Surrogate-model predictions

{"compound": "alpha-quartz SiO2", "space_group": "P3221", "system": "scandium–lithium complex (Sc_Si–Li_i)", "method": "estimated HSE06", "remark": "shallow levels aren't counted", "transition level above valence band (0/-2) [eV]": 7.45}
{"compound": "Si", "system": "copper–nitrogen complex (Cu_i–N_i)", "method": "ML-HSE06", "binding energy (positive if they attract) (Cu_i(+1) + N_i(0) → Cu_i–N_i(+1)) [eV]": 0.76}
{"compound": "alpha-Al2O3", "space_group": "R-3c", "system": "Te on O's site next to a vacancy of O", "method": "ML-predicted HSE06", "binding energy (positive if they attract) (Te_O(0) + v_O(+2) → Te_O–v_O(+2)) [eV]": 1.88}
{"compound": "polar orthorhombic HfO2", "space_group": "Pca21", "system": "boron–vacancy complex (B_Hf–Vac_Hf)", "method": "ML-predicted HSE06", "remark": "shallow levels aren't counted", "transition level above valence band (-2/-3) [eV]": 1.91}
{"compound": "Al1 N1", "system": "magnesium–chromium complex (Mg_Al–Cr_i)", "method": "ML-predicted HSE06", "binding energy (positive if they attract) (Fermi level at the conduction band's bottom) [eV]": 0.17}
{"compound": "monoclinic ZrO2", "space_group": "P21/c", "system": "B_i migration, 1+ charge state", "method": "estimated r2SCAN", "migration barrier [eV]": 1.24}
{"compound": "O1 Zn1", "system": "silver–vacancy complex (Ag_Zn–Vac_Zn)", "method": "ML-HSE06", "binding energy (positive if they attract) (Ag_Zn(0) + v_Zn(-2) → Ag_Zn–v_Zn(-2)) [eV]": 0.56}
{"compound": "Ga1 N1", "system": "lanthanum–vacancy complex (La_Ga–Vac_N)", "method": "ML-HSE06", "binding energy (positive if they attract) (between neutral defects) [eV]": 1.31}